ML-r²SCAN+rVV10 predicts that amorphous Ge47Sn40Ga13 oxide (remark: a learned potential made the glass) has a formation energy of -1.72 eV/atom.

ML-DFT (r2SCAN) predicts that a-Co–W (53 at.% Co and 47 at.% W) (remark: a learned potential made the glass) has a formation energy of 0.31 eV/atom.

ML-r²SCAN+rVV10 predicts that non-crystalline Ti-La-Ca-O-N (cation ratio Ti:La:Ca = 59:21:20, N/(N+O) = 0.39) (remark: a learned potential made the glass) has a formation energy of -2.71 eV/atom.

ML-r²SCAN+rVV10 gives non-crystalline Si–N–O (71 at.% Si, 23 at.% N and 6 at.% O, mass density 2.577 g cm⁻³) (remark: a learned potential made the glass) a formation energy of -0.47 eV/atom.

ML-r²SCAN+rVV10 gives non-crystalline InTeWOx (In:Te:W = 73:18:9) (remark: a learned potential made the glass) a formation energy of -1.78 eV/atom.

ML-r²SCAN+rVV10 predicts that amorphous Lu56Y40Pb4 oxide (remark: a learned potential made the glass) has a formation energy of -3.67 eV/atom.

ML-r²SCAN+rVV10 predicts that non-crystalline Al-Zr-O-N (cation ratio Al:Zr = 87:13, N/(N+O) = 0.58) (remark: a learned potential made the glass) has a formation energy of -2.13 eV/atom.

ML-r²SCAN+rVV10 gives amorphous In50Zn28Sn22 oxide (remark: a learned potential made the glass) a formation energy of -1.72 eV/atom.